# Approximate values from a learned model for materials that may not exist

InBO2 [R-3c, rhombohedral]; ML-r2SCAN, quasi-harmonic to first order; r²SCAN orientation-averaged coefficient of linear thermal expansion at room temperature: 17 ×10⁻⁶ K⁻¹
Ti2Ni2AlBi [I-42d, tetragonal], lead on the bismuth site; ML-r2SCAN with HSE06 band edges (remark: further charges may be stable); acceptor ionization energy (0/1-): 0.0 eV